Neural-network predictions for real and hypothetical materials:

We ran ML-r2SCAN+rVV10 on P63/mmc La(0001) on Im-3m Ir3Ge7(110) (remark: this method failed a lab check) and found that its work of interfacial separation is 3.02 J/m2. When orthorhombic BiAlO4 (space group Cmmm) (300 K) is calculated with ML-DFT (r2SCAN), the κ_L (isotopically pure) is 23.1 W m-1 K-1. When the Ga(010)/WO3(010) (monoclinic tungsten trioxide type) interface is calculated with ML-r2SCAN+rVV10 (remark: this method failed a lab check), the work of separation (WoS) is 0.80 J/m2. When Al2TeSe2 (space group I41md) is calculated with ML-r2SCAN+rVV10 (remark: without LO-TO splitting), the highest Γ-point phonon frequency is 426 cm-1. We ran ML-DFT (r2SCAN) on Ac15Al2Ge4S6 (space group R-3m) and found that its intrinsic resistivity at 300 K is 109 μΩ-cm. When amorphous Hf63Sr17Zr15Si5 oxide is calculated with ML-r2SCAN+rVV10 (remark: a learned potential made the glass), the Young's modulus E is 119 GPa. When amorphous As12Se51Te37 is calculated with ML-r2SCAN+rVV10 (remark: a learned potential made the glass), the Young's modulus E is 16.1 GPa. We ran ML-HSE06 on a learned potential's paths on O vacancy migration in tetragonal CaRaTi2O6 (space group I4mm) (ion charge: -2, path: the easiest) and found that its activation energy for migration is 0.41 eV.